Machine-learning estimates, not calculations

Formula & Functional & Remark & Interface separation energy [J/m²] \\
\hline
TiO(001)/Ag$_{2}$SO$_{4}$(001) interface & surrogate r2SCAN+rVV10 & this method failed a lab check: work of separation & 2.12 \\
Ti$_{3}$InN(111)/Bi$_{2}$Te$_{2}$Se(0001) interface & surrogate r2SCAN+rVV10 & this method failed a lab check: work of separation & 1.57 \\
I-42d CuGaTe2(110) on P42/mnm NiF2(101) & surrogate r2SCAN+rVV10 & - & 0.36 \\
MnPd(001)/ScRh$_{3}$(100) interface & surrogate r2SCAN+rVV10 & - & 5.35 \\
Ru$_{5}$Si$_{3}$(010)/AlGaN$_{2}$(010) [wurtzite (10-10)] interface & surrogate r2SCAN+rVV10 & this method failed a lab check: work of separation & 2.33 \\
ZrB$_{2}$(10$\bar{1}$1)/Ba$_{2}$HfS$_{4}$(001) interface & surrogate r2SCAN+rVV10 & this method failed a lab check: work of separation & 1.24 \\
Ac(111)/cubic ZrO$_{2}$(110) interface & surrogate r2SCAN+rVV10 & this method failed a lab check: work of separation & 1.63 \\
rhombohedral CuAlO$_{2}$(01$\bar{1}$2)/TaON(111) interface & surrogate r2SCAN+rVV10 & - & 1.44 \\
hexagonal Co(10$\bar{1}$1)/Pt$_{3}$Si(10$\bar{1}$) interface & surrogate r2SCAN+rVV10 & - & 3.83 \\
InGaSb$_{2}$(112) [zincblende (110)]/GaSb(110) interface & surrogate r2SCAN+rVV10 & - & 1.28 \\
Ti$_{6}$O(0001)/TiW(111) [bcc (111)] interface & surrogate r2SCAN+rVV10 & - & 4.69 \\
BaI$_{2}$(001)/Bi$_{2}$MoO$_{6}$(100) interface & surrogate r2SCAN+rVV10 & - & 0.7 \\